{"compound": "MgO(110)–CuPd(110) interface", "method": "ML-r2SCAN+rVV10 with HSE06 band edges", "n-type Schottky barrier [eV]": 3.47}
{"compound": "Rb₂Ni(SO₄)₂·6H₂O Tutton salt", "method": "ML-r2SCAN+U+rVV10", "average electron effective mass [m0]": 31}
{"compound": "amorphous Te81La19 oxide", "method": "ML-r2SCAN+rVV10", "remark": "a learned potential made the glass", "formation energy relative to the pure elements [eV/atom]": -1.59}
{"compound": "monoclinic Al1 In1 Mg1 O8 Zn4", "space_group": "P2₁/c", "method": "ML-r²SCAN", "total (electronic + ionic) dielectric constant": 9.4}